Machine-learning estimates, not calculations

Compound & Functional & Remark & Work of separation W_sep [J/m2] \\
\hline
P63/mmc Ti3Al(10-10) on P4/nmm BaZrN2(001) & ML-predicted r²SCAN+rVV10 & this method failed a lab check: work of separation & 1.1 \\
LiZnP(110)/PbS(100) & ML-predicted r²SCAN+rVV10 & - & 0.5 \\
Pd₅B₂(100)/ScPd₃(111) & ML-predicted r²SCAN+rVV10 & - & 3.3 \\
Zr₂Ni(101)/Ca₃V₂O₈(201) & ML-predicted r²SCAN+rVV10 & this method failed a lab check: work of separation & 2.1 \\
P-3m1 Ti2O(01-11) on I4/mmm In(101) & ML-predicted r²SCAN+rVV10 & - & 2.1 \\
Pm-3n V3Ge(100) on Fm-3m Ir(111) & ML-predicted r²SCAN+rVV10 & - & 5.3 \\
I4/mmm TiGa3(112) on R-3m CdCN2(01-12) & ML-predicted r²SCAN+rVV10 & this method failed a lab check: work of separation & 1.2 \\
Ti₂AlN(101̄0)/bcc W(100) & ML-predicted r²SCAN+rVV10 & - & 2.8 \\